Surrogate-model predictions

estimated HSE06 run on o-HfO2 [Pca21], Sn_Hf-W_Hf complex (remark: shallow levels aren't counted) finished: energy of the 0/-2 transition above the valence band top = 4.64 eV